Estimates from a network trained on simulations for possibly hypothetical materials (not calculations):

When the junction between β-(Al$_{0.75}$In$_{0.25}$)$_{2}$O$_{3}$ and β-(Al$_{0.625}$Ga$_{0.375}$)$_{2}$O$_{3}$, strained to β-Al$_{0.5}$Ga$_{1.5}$O$_{3}$ (001) is calculated with an ML model of a dielectric-dependent hybrid+SOC (remark: this method failed a lab check), the conduction band step from the first layer to the second layer is 0.3 eV. We ran an ML model of a dielectric-dependent hybrid+SOC on β-Al1.25Ga0.75O3/β-Al0.75In0.5Ga0.75O3 on β-Al1.25Ga0.75O3(−201) (remark: this method failed a lab check) and found that its conduction band step from the first layer to the second layer is -1.1 eV.